Estimates, from a fitted model

Columns: ML-estimated point of fusion [K]; ML-estimated shear modulus G [GPa]; ML-estimated volume per atom [Å³ per atom]; ML-estimated Debye θ [kelvin]; ML-estimated formation enthalpy [eV/atom]
intermetallic Tm0.95Eu0.05: 1626 25.7 31 181 -0.06
SrGeSe3: 1094 16.6 28 209 -1.1
CS1.9Se0.1: 293 2.85 26 141 0.21
aluminum indium antimonide Al0.003In0.997Sb: 805 22.3 34 205 -0.16
SeAuCl: 593 9.2 25 132 -0.21
neodymium aluminum fluoride NdAl3F12: 1187 51 12.8 509 -4.0
potassium scandium telluride KScTe2: 1449 19.8 32 211 -1.4
EuSiCdS4: 1343 22.0 23 255 -1.4
V4P3: 1953 104 13.4 554 -0.8
intermetallic GdSn: 1763 35.9 28 229 -0.8
RuBr4 (ruthenium tetrabromide): 460 6.8 29 128 -0.39
SeF4 (selenium tetrafluoride): 250 7.0 15.7 184 -1.7
K2GeN2O8: 712 16.5 14.0 330 -1.1
gallium iridium selenide Ga32Ir6Se21 (space group P31m): 1214 32.5 21 251 -0.63
CuBi(OSe3)2: 704 13.2 23 177 -0.35
AsSbSr3: 1660 23.4 34 229 -1.2